Machine-learning estimates, not calculations

HfO2 (Pca21), F on O's site next to S on O's site / ML-estimated HSE / association energy (energy released on pairing) for F_O• + S_O•••• ⇌ (F_O–S_O)•••••: -0.44 eV